1. GaN (110) (F-43m)/TiNiSn (110) (F-43m) heterojunction: ML-r²SCAN+rVV10 with HSE06 band edges valence offset (film less substrate) -1.7 eV
2. Sr3SiO5 (110) (P4/ncc)/CaBr2 (110) (Pnnm) heterojunction: ML-r²SCAN+rVV10 with HSE06 band edges valence offset (film less substrate) 1.4 eV
3. RbF (100) (Fm-3m)/CaTe (100) (Fm-3m) heterojunction: ML-r²SCAN+rVV10 with HSE06 band edges valence offset (film less substrate) -5.6 eV
4. P63mc CdBr2(0001) [4H polytype] on F-43m InSb(110): ML-r²SCAN+rVV10 with HSE06 band edges valence offset (film less substrate) -3.3 eV
5. Na3P (0001) (P63/mmc)/SiB3 (110) (Imma) heterojunction: ML-r²SCAN+rVV10 with HSE06 band edges valence offset (film less substrate) 0.1 eV
6. BaF2 (110) (Fm-3m)/SrTiO3 (110) (Pm-3m) heterojunction: ML-r²SCAN+rVV10 with HSE06 band edges valence offset (film less substrate) -3.0 eV
7. Fm-3m CdO(100) on P-3m1 CaZn2As2(0001), fit 2: ML-r²SCAN+rVV10 with HSE06 band edges valence offset (film less substrate) -1.8 eV
8. Na3AgO2 (112) (Ibam)/ScAlN2 (110) (Pmc21) [wurtzite (10-10)] heterojunction: ML-r²SCAN+rVV10 with HSE06 band edges valence offset (film less substrate) 0.0 eV
9. CaTe (100) (Fm-3m)/CaZn2P2 (10-11) (P-3m1) heterojunction: ML-r²SCAN+rVV10 with HSE06 band edges valence offset (film less substrate) -0.6 eV
10. F-43m ZnSe(100) on P213 FeSi(110): ML-r²SCAN+rVV10 with HSE06 band edges valence offset (film less substrate) -0.5 eV
11. RuSi (110) (P213)/GeTe (100) (Fm-3m) heterojunction: ML-r²SCAN+rVV10 with HSE06 band edges valence offset (film less substrate) -0.4 eV
12. ScAlN2 (100) (Pmc21) [wurtzite (11-20)]/SiO2 (10-10) (P3221) heterojunction: ML-r²SCAN+rVV10 with HSE06 band edges valence offset (film less substrate) 2.9 eV
13. YNiSb (110) (F-43m)/InGaSb2 (001) (P-4m2) [zincblende (100)] heterojunction: ML-r²SCAN+rVV10 with HSE06 band edges valence offset (film less substrate) 0.0 eV
14. LaCrO3 (001) (Pnma)/SnSb2Te4 (0001) (R-3m) heterojunction: ML-r²SCAN+rVV10 with HSE06 band edges valence offset (film less substrate) -1.5 eV
15. InGaSb2 (100) (P-4m2) [zincblende (110)]/C (111) (Fd-3m) heterojunction: ML-r²SCAN+rVV10 with HSE06 band edges valence offset (film less substrate) 0.8 eV
16. R-3m CdCl2(0001) on I-4 Cu2ZnSnS4(100): ML-r²SCAN+rVV10 with HSE06 band edges valence offset (film less substrate) -2.2 eV
17. ScTaO4 (010) (P2/c)/MgGeO3 (11-1) (C2/c) heterojunction: ML-r²SCAN+rVV10 with HSE06 band edges valence offset (film less substrate) -0.3 eV
18. Fm-3m NaI(100) on Pnma Mg2SiO4(010): ML-r²SCAN+rVV10 with HSE06 band edges valence offset (film less substrate) 1.6 eV
19. Fd-3m MgIn2S4(100) on P2/c YTaO4(001): ML-r²SCAN+rVV10 with HSE06 band edges valence offset (film less substrate) 1.7 eV
20. F-43m InSb(110) on Fm-3m ZrO2(110): ML-r²SCAN+rVV10 with HSE06 band edges valence offset (film less substrate) 3.3 eV
21. BN (0001) (P63/mmc)/InN (11-20) (P63mc) heterojunction: ML-r²SCAN+rVV10 with HSE06 band edges valence offset (film less substrate) -0.7 eV
22. Pnma Rb2ZnCl4(001) on I41/a CaWO4(001): ML-r²SCAN+rVV10 with HSE06 band edges valence offset (film less substrate) 0.3 eV
23. Pnma YCuS2(100) on C2/c YTaO4(110): ML-r²SCAN+rVV10 with HSE06 band edges valence offset (film less substrate) 2.5 eV
24. MgAl2O4 (110) (Fd-3m)/GeS (001) (Pnma) heterojunction: ML-r²SCAN+rVV10 with HSE06 band edges valence offset (film less substrate) -3.1 eV